Machine-learning estimates, not calculations

Calculations on the Hf vacancy complexed with a Ba-on-Hf substitution (V_Hf–Ba_Hf) in monoclinic HfO2 (P21/c) with surrogate HSE yield a binding energy of the complex (Ba_Hf (q = -2) + V_Hf (q = 0) ⇌ (Ba_Hf–V_Hf) (q = -2), positive = bound) of 2.23 eV. With surrogate HSE, we obtain for V_C-mediated Sn_C diffusion in 3C-SiC (q=0) a migration barrier of 6.43 eV.